ML estimates for real and hypothetical materials (not calculations).

ML-DFT-r2SCAN gives Ce5Mg5Cu3Pd2 [Pm-3m] a plasma energy ħω_p of 2.41 eV.

ML-DFT-r2SCAN predicts that CuNi₁₅Zr₁₆N₃₂ (copper nickel zirconium nitride) [I4/m, No. 87] has a bulk elastic modulus of 228 GPa.

ML-r²SCAN+rVV10 with HSE06 band edges gives the PbZrO₃(100)/ZnO(112̄0) heterojunction a valence band offset ΔEv (positive if lower in ZnO) of 1.01 eV.

ML-r²SCAN+D3 gives a-S₀.₆₉Si₀.₁₄As₀.₀₉Ge₀.₀₈ (remark: a learned potential made the glass) a predicted Eg excluding tail states of 2.55 eV.

ML-HSE06 + SOC predicts that GaP0.5625Sb0.4375/AlP on InP(001) (remark: this method failed a lab check) has a conduction band offset ΔEc (positive if lower in GaP₀.₅₆₂₅Sb₀.₄₃₇₅) of -0.46 eV.

an ML model of a learned potential predicts that amorphous silicon scandium tantalum oxynitride (Si₀.₈₃Sc₀.₁₁Ta₀.₀₆O₁.₄₈₆N₀.₃₂₆) has a specific mass of 2.86 g/cc.

ML-DFT-r2SCAN predicts that a neutral oxygen vacancy (V_O) in Ti₂CsOSe₂ [P4/mmm, No. 123] (O-rich conditions) has an energy of formation of 6.09 eV.

ML-HSE06 + SOC predicts that the Al₀.₃₁₂₅Ga₀.₆₈₇₅P/GaP heterojunction, coherently strained to (001)-oriented GaAs (remark: this method failed a lab check) has a conduction band offset ΔEc (positive if lower in Al₀.₃₁₂₅Ga₀.₆₈₇₅P) of 0.05 eV.

ML-DFT-r2SCAN predicts that Ir₉SnNi₂Zr₂Y₄ [R3̄m, No. 166] has an E_f of -0.80 eV atom⁻¹.

ML-DFT-r2SCAN gives a-In₀.₅₄Sn₀.₂₈Si₀.₁₈Ox (remark: a learned potential made the glass) an εs of 13.4.

ML-r²SCAN+rVV10 with HSE06 band edges gives monolayer ZrS3 on VTe2 (remark: this method failed a lab check) a Schottky barrier Φn of 0.27 eV.

ML-r²SCAN+rVV10 with HSE06 band edges gives the Ag₃PO₄(110)/BaZnOS(010) heterojunction a valence band offset ΔEv (positive if lower in BaZnOS) of -0.16 eV.

ML-r²SCAN with HSE06 band edges predicts that the interface between Zr₃Si₂ and SiGe(001) (remark: this method failed a lab check) has a Schottky barrier Φn of 0.46 eV.

ML-r²SCAN+U gives FrK2CrO4 [I-42m] an effective mass of a hole (m*h) of 8.2 m_e.

ML-DFT-r2SCAN gives CaSiAs₂ [Pna2₁, No. 33] a bulk elastic modulus of 50.0 GPa.

ML-r²SCAN+rVV10 predicts that a-LaAlGaOx (La:Al:Ga = 61:24:15) (remark: a learned potential made the glass) has a Young's modulus E of 86 GPa.